Estimated by a model fitted to DFT

compound & method & remark & work of separation [J/m²] \\
\hline
Ti2AlC(0001)/YGe3(001) & ML-estimated r2SCAN+rVV10 & - & 3.52 \\
I4/mcm Mo5Ge3(100) on P2/c InTaO4(010) & ML-estimated r2SCAN+rVV10 & this method failed a lab check: work of separation & 1.55 \\
Ti2O(01-11)/LaCu2(10-11) & ML-estimated r2SCAN+rVV10 & - & 2.37 \\
Ce(111) on MoC(10−11) (tungsten carbide type) & ML-estimated r2SCAN+rVV10 & this method has passed no lab check, and failed one on pairs that react & 3.48 \\
TiN(001) on NaTaO3(120) (orthorhombic perovskite type) & ML-estimated r2SCAN+rVV10 & this method failed a lab check: a work of adhesion's change between two substrates & 0.86 \\
Zr2Ni(101)/V2GaC(0001) & ML-estimated r2SCAN+rVV10 & - & 4.13 \\
P63/mmc NiSb(10-10) on Cc Cu2GeS3(010) & ML-estimated r2SCAN+rVV10 & this method failed a lab check: work of separation & 1 \\
Sr2NI(10-14)/Te(10-10) & ML-estimated r2SCAN+rVV10 & - & 0.59 \\
Er(0001)/Hf2S(0001) & ML-estimated r2SCAN+rVV10 & - & 3.42 \\
Pnma MoGe2(101) on Pm-3m YZn(100) & ML-estimated r2SCAN+rVV10 & - & 3.44 \\
P-6m2 GaSe(0001) on C2221 Y3TaO7(110) & ML-estimated r2SCAN+rVV10 & - & 0.44 \\
Hf5Ge3(10-10)/Ir(100) & ML-estimated r2SCAN+rVV10 & - & 6.06 \\
BaAg5(11-21)/SrCaSi(001) & ML-estimated r2SCAN+rVV10 & this method failed a lab check: work of separation & 1.31 \\
AlB2(10-11)/MgF2(101) & ML-estimated r2SCAN+rVV10 & this method failed a lab check: work of separation & 0.58 \\
PtGe2(110)/Al(100) & ML-estimated r2SCAN+rVV10 & - & 1.49 \\
ScRh3(100)/Ag(110) & ML-estimated r2SCAN+rVV10 & - & 3.14 \\
Cmc21 Ca3Ti2O7(110) on Pmc21 AlInN2(010) [wurtzite (10-10)] & ML-estimated r2SCAN+rVV10 & - & 1.35 \\
TiO(20-1)/InTe(111) & ML-estimated r2SCAN+rVV10 & - & 1.68 \\
Hf2S(0001)/Cu2O(110) & ML-estimated r2SCAN+rVV10 & this method failed a lab check: work of separation & 3.93 \\
Pd13Te3(100)/FePt(001) & ML-estimated r2SCAN+rVV10 & - & 3.87 \\
Zn2SnO4(001) [spinel (100)]/ZnTe(110) & ML-estimated r2SCAN+rVV10 & - & 0.86 \\
ZrPtGe(100)/BaO2(001) & ML-estimated r2SCAN+rVV10 & this method failed a lab check: work of separation & 6.9 \\
Pm-3m YMg(100) on Pmn21 Cu2MgSiS4(010) & ML-estimated r2SCAN+rVV10 & this method failed a lab check: work of separation & 2.59 \\
Pm-3m YZn(111) on Fm-3m Co2MnSn(111) & ML-estimated r2SCAN+rVV10 & - & 3.72 \\
HfIr3(110)/ScPd3(100) & ML-estimated r2SCAN+rVV10 & - & 4.77 \\
TlF(100)/Bi2O2Se(112) & ML-estimated r2SCAN+rVV10 & - & 0.34 \\
WSi2(001)/Fe3Al2Si4(001) & ML-estimated r2SCAN+rVV10 & - & 3.9 \\
LuRh2(100)/BiOBr(001) & ML-estimated r2SCAN+rVV10 & this method failed a lab check: work of separation & 0.82 \\
Pt3Ge2(001)/NdSF(001) & ML-estimated r2SCAN+rVV10 & this method failed a lab check: work of separation & 0.77 \\
Cu3Al(001)/BeS(110) & ML-estimated r2SCAN+rVV10 & this method failed a lab check: work of separation & 0.74 \\
Lu(0001)/YIr2(111) & ML-estimated r2SCAN+rVV10 & - & 3.93 \\
Pt(111) on Si-terminated V3Si(111) (A15 type) & ML-estimated r2SCAN+rVV10 & this method has passed no lab check, and failed one on pairs that react & 4.97 \\